However they are worded, all statements below give machine-learned estimates of the named method's results, not calculations or measurements. Some random noise has been added.

The ML-estimated r2SCAN functional places the solute segregation energy (energy with the dopant at its preferred interface site less that with it in the semiconductor) for Al at an interstitial site placed at the K-on-Si(111) interface (remark: an idealized interface) at about -2.74 eV.
Here the interfacial work of separation for the Cu(001)/zircon-type HfSiO4(101) stack with Cl at 12.9 atoms per nm² between the layers (remark: this method failed a lab check: a work of adhesion's change between two substrates) is given by ML-estimated r2SCAN+rVV10 as about 0.68 J/m2.
We consider an overlayer of TiN(001) on Ru-ended RuSi(111) (caesium chloride structure) with 1/2 ML of P at the buried interface (remark: this method has passed no lab check, and failed one on pairs that react), for which the ML-estimated r2SCAN+rVV10 relaxed work of adhesion is about 0.99 J/m2.
Entry for the Cu(001)-on-Sb2O3(100) (valentinite structure) interface carrying P at 9.0 atoms per nm² (remark: this method failed a lab check: a work of adhesion's change between two substrates): ML-estimated r2SCAN+rVV10 work of separation (relaxed separated slabs minus the joined interface, per unit area, with the impurity on its preferred side) = 0.5 J/m².
According to ML-estimated HSE06, the defect binding energy (pair and separate parts all uncharged, positive means bound) for the 1NN complex of interstitial Ru with the C-on-Si substitution in Si (Fd-3m) equals about 0.5 eV.
Modelling a complex of an extra Mo atom between lattice sites and the Ba_Si substitutional defect at nearest-neighbour separation in silicon with ML-estimated HSE06, one finds that the neutral binding energy (referenced to the two isolated neutral defects, positive if pairing is favoured) is 2.5 eV.
The ML-estimated r2SCAN prediction for the interfacial dopant segregation energy of an interstitial O atom at the boundary between Si(001) and a film of Sn (white tin) (remark: an idealized interface) is about -0.1 eV.
In the case of an interface holding a sheet density of 6.9e14 C atoms per cm² between Cr(110) and fluorite-type CaF2(111) (remark: not checked against measurements), the film-substrate work of separation (including relaxation, with the impurity remaining on the surface where it is more stable) from ML-estimated r2SCAN is 0.08 J/m².
For a substitutional Sb atom at the interface that Ge(111) forms with NiSi2 (remark: an idealized interface), the ML-estimated r2SCAN dopant segregation energy (positive if the dopant prefers the semiconductor interior to every interface site) is about -1.27 eV.
For Ir(111) on Fe2P-type Pd2Si(0001) with 8.3 atoms/nm² of C between them (remark: not checked against measurements), the interfacial work of separation (both surfaces relaxed, impurity retained by the one that binds it more strongly) at the ML-estimated r2SCAN level of theory is 2.14 J/m².
With the ML-estimated r2SCAN functional, the relaxed work of separation for a layer of Ag(111) on a substrate of SiO2(101) (α-cristobalite structure) with 11.0 F atoms per square nanometre sandwiched between them (remark: not checked against measurements) works out to 0.8 J/m2.
Our ML-estimated r2SCAN estimate of the interface segregation energy (lowest-energy interface site minus semiconductor bulk site) for the Mo3Ge (A15)/SiGe(110) interface with the B_i defect (remark: an idealized interface) is -3.62 eV.
